1. junction between GaAsP (P fraction 0.375) and In0.1875Ga0.8125As0.75P0.25 grown on In0.8125Ga0.1875P(110): ML-HSE06 + spin-orbit coupling (remark: this method failed a lab check) conduction band lineup (In0.1875Ga0.8125As0.75P0.25 measured from GaAs0.625P0.375) -0.11 eV